Surrogate-model predictions

Calculations on Na on Zn's site next to interstitial Mn in wurtzite ZnO (P63mc) with ML-HSE06 yield a binding energy (positive if they attract) (Na_Zn(-1) + Mn_i(+2) → Na_Zn–Mn_i(+1)) of 1.45 eV.
Calculations on the (In$_\text{Al}$ + Mn$_\text{Al}$) complex in wurtzite aluminum nitride with ML-estimated HSE06 yield a binding energy (positive if they attract) (In_Al(0) + Mn_Al(+1) → In_Al–Mn_Al(+1)) of 0.07 eV.
With estimated HSE06, we obtain for the (P$_\text{B}$ + W$_\text{B}$) complex in zinc-blende boron arsenide a binding energy (positive if they attract) (P_B(0) + W_B(0) → P_B–W_B(0)) of 0.48 eV.
With ML-estimated HSE06, we obtain for the (C$_\text{O}$ + Cu$_\text{i}$) complex in bixbyite indium oxide a binding energy (positive if they attract) (between neutral defects) of 1.17 eV.
With ML-predicted HSE06, we obtain for the (Li$_\text{Zr}$ + Ti$_\text{Hf}$) complex in ordered Hf$_{0.5}$Zr$_{0.5}$O$_2$ (Pc) (compositionally ordered alloy) a binding energy (positive if they attract) (Li_Zr(-1) + Ti_Hf(0) → Li_Zr–Ti_Hf(-1)) of 0.39 eV.
Calculations on the (As$_\text{O}$ + Mg$_\text{Hf}$) complex in monoclinic hafnium oxide (P2$_1$/c) with ML-predicted HSE06 yield a binding energy (positive if they attract) (As_O(+1) + Mg_Hf(-2) → As_O–Mg_Hf(-1)) of 1.43 eV.
With ML-predicted HSE06, we obtain for the (Cl$_\text{S}$ + Li$_\text{W}$) complex in 2H-tungsten disulfide a binding energy (positive if they attract) (Fermi level at the valence band's top) of 1.52 eV.
Calculations on F on As's site next to Zn on Ga's site in zinc-blende GaAs (F-43m) with estimated HSE06 yield a binding energy (positive if they attract) (F_As(+2) + Zn_Ga(-1) → F_As–Zn_Ga(+1)) of 1.11 eV.